Surrogate-model predictions

crystal	method	remark	work of separation [J/m²]
Fd-3m ZrW2 (100) deposited on Fm-3m TiN (100)	surrogate r2SCAN+rVV10	-	2.69
OsB2 (110) (ruthenium diboride structure)–Ca (001) interface	surrogate r2SCAN+rVV10	this method has passed no lab check, and failed one on pairs that react	2.53
Pm-3m TbMg(100) on Pm-3m TaIr3(100)	surrogate r2SCAN+rVV10	-	4.86
Pnma TiB(101) on P63mc MgTe(10-10)	surrogate r2SCAN+rVV10	this method failed a lab check: work of separation	1.75
Fm-3m BaTe (100) deposited on P42/mnm SnO2 (100)	surrogate r2SCAN+rVV10	-	0.83
P213 CoSi(100) on Pm-3m KHgF3(100)	surrogate r2SCAN+rVV10	this method failed a lab check: work of separation	2.49
I4/mmm WSi2 (001) deposited on Pa-3 PdSb2 (110)	surrogate r2SCAN+rVV10	-	2.22
Pnma NiGe (101) deposited on I4/mmm Pa (110)	surrogate r2SCAN+rVV10	-	3.62
P21/m Nb2Se3 (10-1) deposited on P6222 TaGe2 (10-10)	surrogate r2SCAN+rVV10	-	1.44
Fm-3m RbF (100) deposited on Fd-3m C (100)	surrogate r2SCAN+rVV10	-	0.39
R-3m Ba2NF (0001) deposited on Pm-3m KZnF3 (100)	surrogate r2SCAN+rVV10	-	0.91
Pm-3m LaCd (110) deposited on P-421c Pd4Se (110)	surrogate r2SCAN+rVV10	-	3.59